{"compound": "Rh(111) on TiN(001) (rock salt structure)", "method": "ML-r2SCAN+rVV10", "remark": "this method failed a lab check", "interface separation energy [J/m²]": 3.08}
{"compound": "Rh(111) on ZrSiO4(101) (zircon structure)", "method": "ML-r2SCAN+rVV10", "remark": "this method failed a lab check", "interface separation energy [J/m²]": 1.37}
{"compound": "CoAl(110) on top of BaO-terminated cubic perovskite-structured BaZrO₃(001)", "method": "ML-r2SCAN+rVV10", "remark": "this method failed a lab check", "interface separation energy [J/m²]": 0.85}
{"compound": "Ca(111) on LaPO4(010) (monazite structure)", "method": "ML-r2SCAN+rVV10", "remark": "this method failed a lab check", "interface separation energy [J/m²]": 0.79}
{"compound": "Cu3Au(111) on InTaO4(010) (wolframite structure)", "method": "ML-r2SCAN+rVV10", "remark": "this method failed a lab check", "interface separation energy [J/m²]": 1.20}
{"compound": "Ga(010) on top of MnP-structured PdSi(011)", "method": "ML-r2SCAN+rVV10", "remark": "this method failed a lab check", "interface separation energy [J/m²]": 2.10}
{"compound": "Ce(001) on top of TaN(110) (rock salt type)", "method": "ML-r2SCAN+rVV10", "remark": "this method failed a lab check", "interface separation energy [J/m²]": 3.68}
{"compound": "AgMg(110) on top of rock salt-structured VN(001)", "method": "ML-r2SCAN+rVV10", "remark": "this method failed a lab check", "interface separation energy [J/m²]": 1.37}